Surrogate-model predictions

1. InS(101) (Pnnm)/CaSnO3(01-12) (R-3) junction: ML-estimated r2SCAN+rVV10 W_sep 0.96 J/m²
2. ZrH2(101) (I4/mmm)/WC(10-11) (P-6m2) junction: ML-estimated r2SCAN+rVV10 W_sep 3.31 J/m²
3. Rh(110) (Fm-3m)/Pd20Te7(01-12) (R-3) junction: ML-estimated r2SCAN+rVV10 W_sep 3.36 J/m²
4. SrPd5(10-10) (P6/mmm)/YSi2(001) (I4_1/amd) junction: ML-estimated r2SCAN+rVV10 W_sep 4.06 J/m²
5. Cu2O(110) (Pn-3m)/SnF4(001) (I4/mmm) junction: ML-estimated r2SCAN+rVV10 W_sep 0.68 J/m²
6. BaMoO4(112) (I4_1/a)/AgScSe2(10-14) (P-3m1) junction: ML-estimated r2SCAN+rVV10 W_sep 0.53 J/m²
7. Ru5Si3(010) (Pbam)/HfO2(010) (Pbca) junction: ML-estimated r2SCAN+rVV10 (remark: this method failed a lab check: work of separation) W_sep 1.87 J/m²
8. P63/mmc Ti2GaN(0001) on R-3m Bi(01-12): ML-estimated r2SCAN+rVV10 W_sep 3.06 J/m²